Surrogate-model predictions

4H-SiC, hafnium-oxygen pair (Hf_C–O_C) by surrogate HSE06 → binding energy (positive if they attract) (Hf_C(0) + O_C(+2) → Hf_C–O_C(+2)) 0.94 eV
o-HfO2 (Pca21), cadmium-silicon pair (Cd_Hf–Si_Hf) by ML-HSE06 → binding energy (positive if they attract) (Fermi level at the host's own trapped hole's level) 0.55 eV